Task: estimate the ML-r2SCAN+rVV10 result for quartz-type GeO2 (0001) with a NiAl (110) overlayer (remark: this method failed a lab check).
Answer: W_sep 0.36 J m-2

Q: What does ML-r2SCAN with HSE06 band edges give for Ce on Sc's site in ScAlTeO6 (P-31c) (remark: further charges may be stable)?
A: The (+1/0) level relative to the valence band maximum is 3.27 eV.

Task: estimate the ML-r2SCAN result for MoTc6Ni (P-6m2).
Answer: predicted band-gap energy 0.00 eV

Task: estimate the ML-GW (G0W0@r2SCAN) result for N2 O6 Sn1 (P2_13).
Answer: predicted band-gap energy 6.31 eV

Q: What does ML-r2SCAN give for F8 Rb1 Rh1 Zn2 (C2/c)?
A: The effective mass (holes) is 11.4 mₑ.

Task: estimate the ML-r2SCAN result for the (201) surface of PdV2Co3 (P4/mmm).
Answer: work function φ 4.50 eV

Q: What does ML-r2SCAN+rVV10 with HSE06 band edges give for the F-43m ZnSe (110)/Fddd RuGa2 (111) heterojunction?
A: The valence band offset of the film with respect to the substrate is -1.62 eV.

Q: What does ML-r2SCAN+rVV10 give for bilayer LuSCl (remark: this method failed a lab check)?
A: The work of separation W_sep is 0.221 J m-2.

Q: What does ML-r2SCAN+U, with HSE06's ε∞ give for B1 Be1 Ga1 O4 (R3)?
A: The static dielectric constant is 7.0.

Q: What does ML-r2SCAN give for amorphous Al2O3 covered by crystalline Zr3HfN4 (remark: a learned potential made the glass; this method failed a lab check)?
A: The effective work function of the metal on the dielectric is 4.02 eV.

Task: estimate the ML-r2SCAN+rVV10 result for 45.4B2O3–46.2SiO2–8.5P2O5 glass (mol%) (remark: a learned potential made the glass).
Answer: mass density 2.07 g/cm^3

Q: What does ML-r2SCAN+U give for a neutral O vacancy defect in Cr1 Gd2 O6 (C2/c) (O-rich regime)?
A: The formation energy E_f is 2.50 eV.

Q: What does ML-r2SCAN give for Ge0.76Y0.16La0.08O0.212N1.112 glass (remark: a learned potential made the glass)?
A: The static dielectric constant is 14.1.

Task: estimate the ML-r2SCAN+rVV10 with HSE06 band edges result for Cr on S's site in CH6N2OS (P21/c) (remark: further charges may be stable).
Answer: (0/-1) level relative to the valence band maximum 3.38 eV

Q: What does ML-HSE06 give for As1 Cd1 K4 P1 (10-3) (P2_1/m) (from the bulk band edges)?
A: The ionization energy is 2.59 eV.

Q: What does ML-r2SCAN with HSE06 band edges give for a Ca-on-O antisite in Ca10 O18 Sn3 Ta2 (P2_12_12) (remark: further charges may be stable)?
A: The (+1/0) level relative to the valence band maximum is 1.68 eV.